Output of a DFT surrogate for real and hypothetical materials (not calculations)

## Sc(0001) coating on rock salt-type KCl(001)
ML-r²SCAN+rVV10 results
remark: this method failed a lab check
ideal work of separation: 0.41 J/m²

## MgMoCl2O11 (space group Immm)
ML-DFT-r2SCAN results
remark: without LO-TO splitting
ω_max(Γ): 1265 cm-1

## Cd14TiSe16 (space group Pma2)
ML-r²SCAN+rVV10 results
m_e*: 0.150 m₀

## MgI2(0001) [P-3m1]/Gd3BiO3(100) [C2/m] interface
ML-r²SCAN+rVV10 results
remark: this method failed a lab check
ideal work of separation: 0.30 J/m²

## Ba3MgPtO6 (11-20) (space group R-3c), from the bulk band edges
ML-DFT-r2SCAN results
E_vac − E_VBM: 2.92 eV

## Ca2Ag9In (space group P-42m)
ML-DFT-r2SCAN results
estimated band gap E_g: 0.00 eV

## AlP(110) [F-43m]/MgO(100) [Fm-3m] interface
ML-r²SCAN+rVV10 results
remark: this method failed a lab check
ideal work of separation: 0.58 J/m²

## amorphous As60Te33Se7 (at.%)
ML-r²SCAN+D3 results
remark: a learned potential made the glass
formation energy E_f: 0.12 eV atom⁻¹

## β-Al0.75In0.5Ga0.75O3/β-Ga2O3 grown on β-Al1.25Ga0.75O3(010)
an ML model of a dielectric-dependent hybrid with spin–orbit coupling results
remark: this method failed a lab check
hole barrier from the first layer into the second layer: 0.14 eV

## Li4B2O5 (space group Pca2_1)
ML-r²SCAN+rVV10 results
m_e*: 0.71 m₀

## CrNbS5 (10-3) (space group P2_1/m)
ML-r²SCAN+rVV10 results
surface energy: 0.35 J/m²

## Ba(110) coating on GeO2(0001) (quartz type)
ML-r²SCAN+rVV10 results
remark: this method failed a lab check
ideal work of separation: 2.01 J/m²